{"formula": "BaGaAlTe₄", "sg": "P4/nbm", "xc": "ML-HSE", "high-frequency dielectric constant": 6.61}
{"formula": "MgAlF₅", "sg": "C2/c", "xc": "ML-HSE", "high-frequency dielectric constant": 1.90}
{"formula": "HfTa₃O₆", "sg": "R3̄", "xc": "ML-r²SCAN", "high-frequency dielectric constant": 6.37}
{"formula": "Sc₂In₆BiTe₂₄Ir₃", "sg": "Ccc2", "xc": "ML-r²SCAN and PBEsol+U", "high-frequency dielectric constant": 16.4}